Surrogate-model predictions

Formula & Functional & Remark & Work of separation W_sep [J m⁻²] \\
\hline
Pd(110) [Fm-3m]/NaInS2(10-14) [R-3m] stack & surrogate r2SCAN+rVV10 & this method failed a lab check: work of separation & 1.71 \\
TiRu(111) [Pm-3m]/ZrSiSe(001) [P4/nmm] stack & surrogate r2SCAN+rVV10 & - & 2.23 \\
Ir(111) on ZrSi(111) (FeB structure) & surrogate r2SCAN+rVV10 & this method has passed no lab check, and failed one on pairs that react & 4.26 \\
YP(100) [Fm-3m]/ZrRu(100) [Pm-3m] stack & surrogate r2SCAN+rVV10 & - & 2.92 \\
Cmcm ScSi(010) on Pnma MoO3(100) & surrogate r2SCAN+rVV10 & this method failed a lab check: work of separation & 2.58 \\
PtSe2(0001) [P-3m1]/PrB6(111) [Pm-3m] stack & surrogate r2SCAN+rVV10 & - & 0.63 \\
Pb(001)/MoC(10−11) & surrogate r2SCAN+rVV10 & this method has passed no lab check, and failed one on pairs that react & 1.8 \\
IrGe4(10-11) [P3_121]/BaS(100) [Fm-3m] stack & surrogate r2SCAN+rVV10 & this method failed a lab check: work of separation & 0.72 \\
Nb(110)/GaN(11−20) & surrogate r2SCAN+rVV10 & this method failed its lab check & 3.01 \\
FeP2(010) [Pnnm]/HfO2(010) [Pbca] stack & surrogate r2SCAN+rVV10 & - & 1.84 \\
Sr4P2O(001) [I4/mmm]/NaTmS2(10-14) [R-3m] stack & surrogate r2SCAN+rVV10 & - & 0.86 \\
BaTiO3(110) [P4mm]/Na2S5(110) [Pnma] stack & surrogate r2SCAN+rVV10 & - & 0.54 \\
W(100) [Pm-3n]/GdAlO3(100) [Pnma] stack & surrogate r2SCAN+rVV10 & this method failed a lab check: work of separation & 2.32 \\
Na(100) [Im-3m]/BaAgP(10-10) [P6_3/mmc] stack & surrogate r2SCAN+rVV10 & this method failed a lab check: work of separation & 0.64 \\
P63/mcm Zr5Si3(10-10) on Fm-3m Rh(110) & surrogate r2SCAN+rVV10 & - & 5.23 \\
MnAs(10-10) [P6_3/mmc]/ZnSiAs2(100) [I-42d] stack & surrogate r2SCAN+rVV10 & this method failed a lab check: work of separation & 1.13 \\
Ti3Se4(10-10) [P6_3/m]/BeSe(110) [F-43m] stack & surrogate r2SCAN+rVV10 & this method failed a lab check: work of separation & 0.99 \\
TiN(100) [Fm-3m]/Ca4Sb2O(001) [I4/mmm] stack & surrogate r2SCAN+rVV10 & this method failed a lab check: work of separation & 0.68 \\
Ba2Nb5O9(001) [P4/mmm]/BiSe2(100) [C2/m] stack & surrogate r2SCAN+rVV10 & this method failed a lab check: work of separation & 1.32 \\
V3Ge(100) [Pm-3n]/SiS2(110) [Ibam] stack & surrogate r2SCAN+rVV10 & this method failed a lab check: work of separation & 1.35 \\
HfH2(101) [I4/mmm]/BN(0001) [P6_3/mmc] stack & surrogate r2SCAN+rVV10 & this method failed a lab check: work of separation & 0.34 \\
W(110) [Im-3m]/Ag2SiO3(011) [P2_12_12_1] stack & surrogate r2SCAN+rVV10 & this method failed a lab check: work of separation & 2.66 \\
R-3m Sb(0001) on Im-3m Li(110) & surrogate r2SCAN+rVV10 & - & 1.06 \\
Ca3GeO(110) [Imma]/Ca3SiO(110) [Pnma] stack & surrogate r2SCAN+rVV10 & - & 2.2 \\